Neural-network predictions

formula & symmetry & functional & interband ε2 (0.5 eV) \\
\hline
Sr$_{2}$TiAu$_{4}$Zn$_{3}$ & P$\bar{6}$, no. 174 & ML-DFT (r2SCAN) & 83 \\
Li$_{2}$GaGe$_{2}$Ir$_{2}$Pt & P3m1, no. 156 & ML-DFT (r2SCAN) & 41.6 \\
Th$_{2}$BRu & P4/mmm, no. 123 & ML-DFT (r2SCAN) & 62 \\
TaNiSnPt & I$\bar{4}$m2, no. 119 & ML-DFT (r2SCAN) & 27.3 \\
La$_{3}$Al$_{12}$Ga$_{7}$Ir$_{3}$Pd$_{3}$ & P4/mmm, no. 123 & ML-DFT (r2SCAN) & 59 \\
CsY$_{2}$Zr$_{3}$N$_{6}$ & P$\bar{3}$m1, no. 164 & ML-r2SCAN+rVV10 & 4.38 \\
Sr$_{4}$Zn$_{6}$SnGe$_{5}$ & Cmce, no. 64 & ML-DFT (r2SCAN) & 28.3 \\
CaIrGa$_{3}$ & I4mm, no. 107 & ML-DFT (r2SCAN) & 54 \\
Zn$_{2}$Cu$_{26}$NiBi$_{10}$ & C2/m, no. 12 & ML-DFT (r2SCAN) & 102 \\
Ba3Na2Zn7Sn3Pd6 & P-4m2 & ML-DFT (r2SCAN) & 70 \\
Y$_{4}$Si$_{6}$Te$_{11}$IrSe & P2/m, no. 10 & ML-DFT (r2SCAN) & 5.4 \\
La$_{3}$NiCu & C2/m, no. 12 & ML-DFT (r2SCAN) & 88 \\
Ho3MnB11Rh & Amm2 & ML-DFT (r2SCAN) & 37.0 \\
Mn2GaSi & I4/mmm & ML-DFT (r2SCAN) & 36.1 \\
ZnFe$_{4}$Ga & P2$_{1}$/m, no. 11 & ML-DFT (r2SCAN) & 63 \\
Ta$_{8}$Se$_{3}$Te$_{4}$ & C2/m, no. 12 & ML-DFT (r2SCAN) & 43.6 \\